# Values estimated by a neural network (not first-principles results)

When Sr2Ag in Pnnm is calculated with ML-r2SCAN, the optical reflectivity R at 450 nm is 58.3 %.
We ran ML-r2SCAN+U on In2NbO5 in Pna21 (300 K) and found that its coherences' conductivity κ_C as a percentage of total lattice thermal conductivity is 26.8.